Crystal & Symmetry & Case & Method & Remark & Result \\
\hline
La4NiCu3 & Pmm2 & - & ML-r²SCAN & - & total magnetic moment per atom 0.002 μ_B/atom \\
NbBiSr2O6 & Fm-3m & - & ML-r2SCAN+U & - & shear-wave speed cs 2.91 km/s \\
ZnRb2Si2O6 & C2221 & - & ML-r2SCAN shifted to the HSE06 gap & - & long-wavelength refractive-index anisotropy 0.0099 \\
AlHf3Sb4Te4 & C2/m & - & ML-r2SCAN+rVV10 & - & width of the hyperbolic region 0.076 eV \\
Pt(100) [Fm-3m]/Ag3AsSe3(11-20) [R3c] & - & - & ML-r2SCAN+rVV10 with HSE06 band edges & this method failed a lab check & ΦBp 0.20 eV \\
ZrK2F6 & P-3m1 & - & ML-r²SCAN & - & maximum polar LO phonon wavenumber 606 cm⁻¹ \\
YSb3O6 & P21/m & - & ML-r2SCAN+rVV10 and r2SCAN & - & total integrated IR intensity 9480 km/mol \\
AlTa2Hf2GdN8 & P4122 & - & ML-r2SCAN + spin-orbit coupling & - & r2SCAN-calculated gap including spin-orbit effects 0.96 eV \\
Li10AsPS8Cl4 & P-1 & - & ML-r2SCAN + spin-orbit coupling & - & conduction band spin-splitting energy 0.0 meV \\
LiCa2CN2I3 & Fd-3m & - & ML-r²SCAN & - & phonon contribution to the static permittivity 6.0 \\
MgH2S2O6 & P-4m2 & - & ML-r2SCAN + spin-orbit coupling & - & conduction band spin-splitting energy 0.0 meV \\
GaYIr2 & I4/mmm & - & ML-r²SCAN & - & imaginary part of the dielectric constant due to interband transitions at 3 eV 12.9 \\
Mn2Ta & I4/mmm & - & ML-r²SCAN & - & mean atomic volume 14.1 Å³/atom \\
Ni2P & Fm-3m & - & ML-r²SCAN & - & real part of the dielectric function at 633 nm -3.8 \\
PtIr3Sc4 & R-3m & - & ML-r²SCAN & - & real part of the dielectric function at 633 nm -7.8 \\
HgLiKSe2 & P2/c & - & ML-r2SCAN+rVV10 shifted to the HSE06 gap & - & long-wavelength refractive-index anisotropy 0.238 \\
GaCoCe & Pnma & - & ML-r²SCAN & - & largest atomic magnetic moment 1.14 Bohr magnetons \\
BiAuPd6 & P-6m2 & - & ML-r²SCAN & - & minimum Drude plasma frequency over polarization directions 2.74 eV \\
Pt2NiV2F14 & Pnna & - & ML-r2SCAN+U shifted to the HSE06 gap & - & refractive index along the c axis at 589 nm 1.85 \\
HfS3 & P21/m & I at the S position, under the most favorable growth conditions for the defect & ML-r2SCAN+rVV10 with HSE06 band edges & further charges may be stable & defect formation energy at the valence band maximum (q = 0) 2.81 eV \\
NbNi2GdO6 & C2 & - & ML-r2SCAN+U & - & phonon contribution to the Helmholtz free energy (T = 600 K) -53 meV atom⁻¹ \\
NbAg3Se2S2 & Cmm2 & Br at the Se position & ML-r2SCAN+rVV10 with HSE06 band edges & further charges may be stable & (0/+) CTL below the CBM 1.11 eV \\
Mo2CaBaO8 & I-4m2 & - & ML-r²SCAN & - & electron eff. mass (ab plane) 1.31 m0 \\
Mo7Zr9C15 & P-62m & - & ML-r²SCAN & - & wavelength at the reflectance minimum 524 nm \\